ML-DFT (r2SCAN) gives laurionite (lead hydroxychloride) a static dielectric constant of 25.0.
ML-DFT (r2SCAN) gives TaAlTl₂S₅ [P2₁] an estimated band gap Eg of 1.11 eV.
ML-DFT (r2SCAN) gives a film of OsPt on a-HfO₂, interfacial oxygen 4.5 nm⁻² (remark: a learned potential made the glass) a work of separation W_sep without relaxation of 2.25 J/m².
ML-r2SCAN, from the Fermi surface gives Y₂BaNaO₆ [P4/mmm] an average plasma frequency of 2.14 eV.
ML-DFT (r2SCAN) gives Sb in the Ag matrix (T = 500 K) a grain boundary segregation free energy of -0.18 eV.
ML-DFT (PBEsol) predicts that Ti₃N(001) surface [Pnma] has a surface energy of 2.60 J/m².
an ML model of the study of adsorption in HSE06 (starting from r2SCAN's structures) predicts that the (010) surface of La3GeN [Cmcm] has an OH adsorption energy (HSE06) of -2.28 eV.
ML-r2SCAN+U gives CrMnAsO₆ [P4₂nm] a G-modulus of 134 GPa.
ML-r2SCAN+D3 predicts that amorphous As28Te72 (remark: a learned potential made the glass) has an estimated Eg excluding tail states of 0.92 eV.
ML-DFT (r2SCAN) predicts that C₁₆H₁₄NPS₂ [Pc] (temperature: 300) has an average lattice thermal conductivity κL at room temperature without isotope scattering (Boltzmann transport equation, r2SCAN) of 1.17 W m⁻¹ K⁻¹.
ML-DFT (r2SCAN) predicts that RhSc₇Ca₄O₁₆(101̄) surface [Pm] has a surface energy of 1.40 J/m².
ML-DFT (r2SCAN) gives erbium niobate [P1] a formation energy from the elements of -3.46 eV atom⁻¹.
ML-r2SCAN+rVV10 gives Mo(110)/monolayer arsenene an ideal work of separation (unrelaxed) of 2.06 J/m².
ML-r2SCAN+rVV10 gives orthorhombic CrB(111) grown on TiO₂(100) (P4₂/mnm) (remark: this method failed a lab check) a work of separation (WoS) of 1.28 J/m².
ML-HSE06+SOC predicts that the AlGaSb (87.5% Al)/In₀.₃₇₅Ga₀.₆₂₅As₀.₅Sb₀.₅ heterojunction, (001) orientation, at the in-plane lattice constant of InP (remark: this method failed a lab check) has a VBO (Al₀.₈₇₅Ga₀.₁₂₅Sb − In₀.₃₇₅Ga₀.₆₂₅As₀.₅Sb₀.₅) of -0.04 eV.
ML-DFT (r2SCAN) predicts that CaZr2F10 [C2/c] has a hole mass of 22.1 m_e.